Rough figures, taken from calculations and perturbed at random.

Using approximate HSE06 with spin–orbit coupling, we find that the electron barrier from the first layer into the second for In0.0625Ga0.9375As/AlAs on GaAs(001) is about 0.3 eV.
The predicted electron barrier from the first layer into the second for the AlP$_{0.8125}$As$_{0.1875}$/Cd$_{0.375}$Zn$_{0.625}$S heterojunction on Al$_{0.3125}$Ga$_{0.6875}$P(110) (remark: this method failed a lab check: barrier for electrons), using approximate HSE06 with spin–orbit coupling, is -0.03 eV.
Approximate HSE06 with spin–orbit coupling electron barrier from the first layer into the second for Al0.0625Ga0.9375As0.5625Sb0.4375/Al0.3125Ga0.6875As0.25Sb0.75 on InP(001): 0.3 eV.
The table lists the approximate HSE06 with spin–orbit coupling electron barrier from the first layer into the second for the GaSb$_{0.6875}$As$_{0.3125}$/Al$_{0.375}$In$_{0.625}$As heterojunction on InP(001) as -0.2 eV.
Using approximate HSE06 with spin–orbit coupling, we find that the electron barrier from the first layer into the second for the In$_{0.1875}$Al$_{0.5}$Ga$_{0.3125}$Sb/In$_{0.625}$Ga$_{0.375}$As$_{0.8125}$Sb$_{0.1875}$ heterojunction on InAs(001) is -1.19 eV.
With the approximate dielectric-dependent hybrid with spin–orbit coupling functional, the electron barrier from the first layer into the second for the KNbO$_{3}$/SrTi$_{0.75}$Zr$_{0.25}$O$_{3}$ heterojunction on KNbO$_{3}$(001) (remark: this method failed a lab check: barrier for electrons) works out to about 0.7 eV.
Estimated electron barrier from the first layer into the second for the Ga$_{0.1875}$Al$_{0.8125}$N/In$_{0.125}$Al$_{0.5625}$Ga$_{0.3125}$N heterojunction on GaN(0001) (approximate HSE06 with spin–orbit coupling): about -0.74 eV.
We report the approximate HSE06 with spin–orbit coupling electron barrier from the first layer into the second for Al0.4375Ga0.5625As/AlAs0.875Sb0.125 on AlAs0.875Sb0.125(001) as -0.1 eV.
For the Ga$_{0.875}$In$_{0.125}$P/AlP$_{0.8125}$As$_{0.1875}$ heterojunction on AlAs$_{0.1875}$P$_{0.8125}$(001), the electron barrier from the first layer into the second at the approximate HSE06 with spin–orbit coupling level of theory is -0.37 eV.
Checked the approximate HSE06 with spin–orbit coupling electron barrier from the first layer into the second for In0.1875Ga0.8125As/In0.5Al0.5P on GaAs(001) and got about 0.63 eV.
This section concerns GaAs0.8125Sb0.1875/In0.3125Al0.6875As0.5Sb0.5 on InP(001), whose electron barrier from the first layer into the second in approximate HSE06 with spin–orbit coupling is 0.91 eV.
For the electron barrier from the first layer into the second of KTaO3/KNbO3 on SrTiO3(001) (remark: this method failed a lab check: barrier for electrons), approximate dielectric-dependent hybrid with spin–orbit coupling yields -0.8 eV.
The predicted electron barrier from the first layer into the second for the Ga$_{0.875}$Al$_{0.125}$N/Ga$_{0.625}$Al$_{0.375}$N heterojunction on GaN(0001), using approximate HSE06 with spin–orbit coupling, is about 0.4 eV.
The approximate HSE06 with spin–orbit coupling electron barrier from the first layer into the second for the Ga$_{0.75}$In$_{0.25}$P/GaP heterojunction on GaP(110) is about 0.29 eV.
We consider β-In0.25Ga1.75O3/β-Al0.75Ga1.25O3 on β-Ga2O3(010), for which the approximate dielectric-dependent hybrid with spin–orbit coupling electron barrier from the first layer into the second is 1.2 eV.
